Neural-network predictions for materials that may not exist.

compound & theory & result \\
\hline
rhombohedral Sb2TeSe2 (0001)/hexagonal MoSe2 (0001) junction & ML-r2SCAN+rVV10 with HSE06 band edges & E_v(Sb2TeSe2) - E_v(MoSe2) 0.26 eV \\
BaSi6/InAlAs2 (110) & ML-r2SCAN & interfacial energy -0.35 J m⁻² \\